Predictions of a model fitted to DFT for possibly hypothetical materials (not first-principles results).

Calculations on Se vacancy hopping in Ho1 Se2 Tl1 in R3̄m (ion charge: 2, path: the easiest) with ML-r²SCAN+rVV10 on a learned potential's paths yield a migration energy of 1.41 eV. With ML-r2SCAN meta-GGA, we obtain for Pr12Ni6Ge in Im-3 an intrinsic resistivity at 300 K of 240 μΩ-cm. With ML-r²SCAN+U, we obtain for F18 Mn3 Pa1 Se2 in Pm3̄m (temperature: 300 K) a lattice thermal conductivity without isotope scattering of 1.17 W m-1 K-1. Calculations on H in an interstitial position in Al1 In1 P2 in P4̄m2 with an ML model of the study of a defect (r²SCAN, against HSE06's band edges) (remark: further charges may be stable) yield a defect formation energy at mid-gap under the most favorable growth conditions of 1.95 eV. With ML-r²SCAN+rVV10 with HSE06 band edges, we obtain for a ZnO(101̄0)/MgCN₂(011̄2) heterostructure a ΔEv (ZnO relative to MgCN₂) of -0.46 eV. Calculations on Cl3 Eu5 O10 Se2 in C2/m with ML-r²SCANh (remark: without LO-TO splitting) yield an ω_max(Γ) of 880 cm^-1. Calculations on Ba2 Cu1 O8 V2 in P2₁/c with ML-r2SCAN meta-GGA yield an electron effective mass of 23.7 m₀. Calculations on the (001) surface of Sr3Ga2N4 in Pnna (from the bulk band edges) with ML-HSE06 hybrid DFT yield a VBM depth below vacuum of 2.94 eV. Calculations on Ba3 Br2 S4 in C2/c with ML-r²SCAN+rVV10 yield a formation energy from the elements of -2.00 eV/atom. Calculations on N11 P6 Rb3 in P31m with ML-r2SCAN meta-GGA yield an electron effective mass of 0.71 m₀. With an ML model of the study of a defect (r²SCAN, against HSE06's band edges, with one trapped carrier's self-interaction removed), we obtain for Mg on Li's site in LiSbN2 in Cmcm (remark: further charges may be stable) a defect formation energy at mid-gap under the most favorable growth conditions of 0.01 eV. With ML-r²SCAN, without spin-orbit coupling, over all directions, we obtain for Ca4 Cd3 O13 Pb3 in Pbam an electron effective mass of 0.32 m₀.